Surrogate-model predictions

[estimated DFT-HSE06] zircon-type hafnium orthosilicate, Ge_Si–P_Si (remark: shallow levels aren't counted): transition level above valence band (-1/-3) = 6.1 eV
[ML-predicted DFT-HSE06] 2H-WSe2 (space group P63/mmc), Ca on W's site next to interstitial Co (remark: shallow levels aren't counted): transition level above valence band (0/-1) = 0.33 eV
[surrogate DFT-HSE06] HfZrO4 (space group Pc), S on O's site next to a vacancy of Zr, an ordered alloy (remark: shallow levels aren't counted): transition level above valence band (+4/+2) = 1.93 eV
[surrogate DFT-HSE06] corundum (aluminum oxide), Be_Al–La_Al (remark: shallow levels aren't counted): transition level above valence band (+1/0) = 1.2 eV